Machine-learning estimates, not calculations

| formula | functional | work of separation [J/m²] |
|---|---|---|
| TiAl$_{3}$(001) on top of TiN(100) | ML-estimated r²SCAN+rVV10 | 2.1 |
| Hf$_{5}$Si$_{3}$(0001) on top of CuAu(110) | ML-estimated r²SCAN+rVV10 | 3.7 |